Surrogate-model predictions

Compound & Symmetry & System & Functional & Remark & Result \\
\hline
2H-WSe2 & P63/mmc & O on Se's site next to Sc on W's site & estimated HSE06 & - & pair binding energy (positive if bound) for O(Se)^{×} + Sc(W)′′ -> (O(Se)–Sc(W))′′ 0.6 eV \\
Si3N4 & P63/m & C migration by the interstitial mechanism, β-phase, charge 0 & ML-estimated r²SCAN & - & migration barrier 1.11 eV \\
4H-SiC & P63mc & pair made of a fluorine interstitial and a nitrogen interstitial & ML-HSE06 & - & pair binding energy (positive if bound) for F(i)′ + N(i)^{•} -> (F(i)–N(i))^{×} 1.81 eV \\
α-quartz SiO2 & - & pair made of a chromium interstitial and a hydrogen interstitial & estimated HSE06 & - & pair binding energy (positive if bound) for Fermi level at the conduction band minimum 0.26 eV \\
ZrO2 & P42/nmc & indium diffusing interstitially, tetragonal, q = +3 & ML-r²SCAN & - & migration barrier 1.77 eV \\
β-Ga2O3 & - & pair made of an arsenic substitutional on gallium and a molybdenum substitutional on gallium & ML-HSE06 & shallow levels aren't counted & trap level Et − Ev (+/0) 3.2 eV \\
alpha-Al2O3 & R-3c & Sc on Al's site next to Ta on Al's site & ML-HSE06 & shallow levels aren't counted & trap depth Ec − Et (2+/+) 3.54 eV \\
Sc2O3 & Ia-3 & tin diffusing interstitially, bixbyite, q = +4 & surrogate HSE06 & - & migration barrier 2.13 eV \\
diamond-cubic Ge & Fd-3m & interstitial Ge next to interstitial Li & estimated HSE06 & - & pair binding energy (positive if bound) for Ge(i)^{••} + Li(i)^{•} -> (Ge(i)–Li(i))^{•••} -0.21 eV \\
C & Fd-3m & O on C's site next to interstitial Be & estimated HSE06 & - & pair binding energy (positive if bound) for O(C)^{•} + Be(i)^{•} -> (O(C)–Be(i))^{••} 0.72 eV \\
bixbyite In2O3 & Ia-3 & S on O's site next to interstitial Ni & ML-estimated HSE06 & - & pair binding energy (positive if bound) for S(O)^{×} + Ni(i)^{×} -> (S(O)–Ni(i))^{×} 0.29 eV \\
rutile SnO2 & P42/mnm & pair made of a calcium substitutional on tin and a zinc substitutional on tin & ML-estimated HSE06 & - & pair binding energy (positive if bound) for Ca(Sn)′′ + Zn(Sn)′′ -> (Ca(Sn)–Zn(Sn))′′′′ -1.5 eV \\